Q: What does ML-r2SCAN+rVV10 give for 2L-CuS (remark: this method failed a lab check)?
A: The work of separation W_sep is 0.382 J/m².

Q: What does ML-r2SCAN+rVV10 give for 2L-Sr₃Fe₂O₅Br₂ (remark: this method failed a lab check)?
A: The work of separation W_sep is 0.317 J/m².

Q: What does ML-r2SCAN+rVV10 give for 2L-AlAsO₃ (remark: this method failed a lab check)?
A: The work of separation W_sep is 0.338 J/m².

Q: What does ML-r2SCAN+rVV10 give for two-layer bismuth (group 64) (remark: this method failed a lab check)?
A: The work of separation W_sep is 0.374 J/m².

Task: estimate the ML-r2SCAN+rVV10 result for 2L-Rh₆AgS₆ (remark: this method failed a lab check).
Answer: work of separation W_sep 0.481 J/m²

Q: What does ML-r2SCAN+rVV10 give for bilayer AgBiP2Se6 (remark: this method failed a lab check)?
A: The work of separation W_sep is 0.262 J/m².

Q: What does ML-r2SCAN+rVV10 give for bilayer Mg3Ge4O10(OH)2 (remark: this method failed a lab check)?
A: The work of separation W_sep is 0.316 J/m².

Task: estimate the ML-r2SCAN+rVV10 result for bilayer MoAsBr3 (remark: this method failed a lab check).
Answer: work of separation W_sep 0.215 J/m²

Task: estimate the ML-r2SCAN+rVV10 result for bilayer MoCoTeO6 (remark: this method failed a lab check).
Answer: work of separation W_sep 0.543 J/m²

Q: What does ML-r2SCAN+rVV10 give for 2L-Au₂O₅ (remark: this method failed a lab check)?
A: The work of separation W_sep is 0.428 J/m².

Q: What does ML-r2SCAN+rVV10 give for bilayer YGaI (remark: this method failed a lab check)?
A: The work of separation W_sep is 0.236 J/m².

Task: estimate the ML-r2SCAN+rVV10 result for 2L-TiSe₂ (remark: this method failed a lab check).
Answer: work of separation W_sep 0.329 J/m²

Task: estimate the ML-r2SCAN+rVV10 result for bilayer AlGeSe3 (remark: this method failed a lab check).
Answer: work of separation W_sep 0.249 J/m²

Q: What does ML-r2SCAN+rVV10 give for bilayer Ag₂S₅ (space group 15) (remark: this method failed a lab check)?
A: The work of separation W_sep is 0.365 J/m².

Task: estimate the ML-r2SCAN+rVV10 result for bilayer PtBr2 (remark: this method failed a lab check).
Answer: work of separation W_sep 0.270 J/m²

Q: What does ML-r2SCAN+rVV10 give for 2L-ZnC₄H₂O₄(H₂O)₂ (remark: this method failed a lab check)?
A: The work of separation W_sep is 0.621 J/m².